Throughout this document, values are a machine-learned model's estimates of what the named functional would produce, not calculations or measurements. Some random noise has been added.

Surrogate r²SCAN | an interstitial Au atom at an interface site in the barium/SiGe(110) stack (remark: an idealized interface) | segregation energy per atom (most stable interface position minus a position inside the semiconductor) | -3.77 eV
The entry for the Cu2As/silicon(001) heterointerface hosting a single Cr interstitial (remark: an idealized interface) records the surrogate r²SCAN segregation energy (minimum dopant energy over interface sites minus its energy within the semiconductor) as -1.2 eV.
What does surrogate HSE give for the pair binding energy (neutral defects, positive if bound) of a complex of a Zn interstitial defect and N at the O position in ceria (CeO₂) (Fm-3m)? 2.33 eV.
For a system consisting of interstitial Ru next to interstitial Zn in zinc-blende InP (F-43m), the surrogate HSE E_b (neutral pair from neutral constituents, positive means attraction) is about 1.12 eV.
The relaxed work of separation (impurity left on the energetically preferred surface) that surrogate r²SCAN+rVV10 assigns to a layer of aluminum(111) on a substrate of B-terminated tantalum diboride (0001) with Mg at a coverage of 0.89 ML sandwiched between them (remark: this method has passed no lab check, and failed one on pairs that react) is 1.8 J/m^2.
The predicted association energy (neutral defects, energy released on pairing) for a Li–Mn defect pair (Liᵢ–Mnᵢ) in zinc-blende SiGe (ordered alloy), using surrogate HSE, is 0.6 eV.
For the segregation energy per atom (most stable interface position minus a position inside the semiconductor) for Be on a host lattice site at the silicon(001) face beneath a layer of Ni2In3 (relaxed from COD 1538148) (remark: an idealized interface), the surrogate r²SCAN value is about -1.9 eV.
The predicted Eb (neutral pair from neutral constituents, positive if bound) for a pair made of platinum at an interstitial site and gold at an interstitial site in zinc-blende CdTe (F-43m, No. 216), using surrogate HSE, is 1.5 eV.
